Within an ML model of the study of adsorption in HSE06 (starting from r²SCAN's structures), a (11-21)-oriented V4Ge2C surface [P-62m] is found to have a H adsorption energy (HSE06) of -1.1 eV.
a (101)-oriented MgTi3Sc2Ga10 surface [P4/mmm] was studied in ML-RPBE, where its H adsorption energy (RPBE) equals -0.3 eV.